Output of a DFT surrogate for possibly hypothetical materials (not calculations)

According to ML-DFT-r2SCAN, La2MgPt3Ge4 in P-4m2 has a plasma frequency ω_p of 4.37 eV.
At the ML-DFT-r2SCAN level, amorphous SiO2/HfO2 with an oxide layer of 50% In and 50% Mo (remark: a learned potential made the glass; this method failed a lab check; the HfO2 is largely crystalline) shows a threshold voltage shift of -0.205 V.
According to ML-DFT-r2SCAN, BaTi8Sb3Pb in Cmcm has an E_f of -0.50 eV per atom.
According to ML-DFT-r2SCAN, the (01-12) surface of CaPbO3 in R3c (from the bulk band edges) has an ionization potential (IP) of 5.99 eV.